Q: What does ML-r2SCAN+rVV10 with HSE06 band edges give for the N_{S} defect in Ag2Al2STe3 in C2, No. 5 (remark: further charges may be stable)?
A: The acceptor ionization energy (0/−1) is 0.1 eV.